Estimated by a model fitted to DFT

Formula & Case & Functional & Remark & Result \\
\hline
diamond & Na interstitial beside a Be atom occupying a C site & ML-HSE06 & - & binding energy of the 0 complex 2.31 eV \\
bixbyite In2O3 & complex of an extra, interstitial Cr atom and a N interstitial & ML-estimated HSE06 & - & binding energy (positive if they attract) (between neutral defects) 1.71 eV \\
3C-SiC & substitutional chlorine on the carbon sublattice beside beryllium substituting for carbon & ML-HSE06 & - & binding energy (Fermi level at the conduction band's bottom) 1.73 eV \\
ferroelectric orthorhombic HfO2 & nearest-neighbor pair of a H atom at an interstitial site and C in place of one Hf atom & surrogate HSE06 & - & binding energy (positive if they attract) (C_Hf(0) + H_i(+1) → C_Hf–H_i(+1)) 1.41 eV \\
monoclinic ZrO2 & Y substituting for Zr next to an extra, interstitial C atom & estimated HSE06 & shallow levels aren't counted & energy of the 0/-1 transition above the valence band top 3.32 eV \\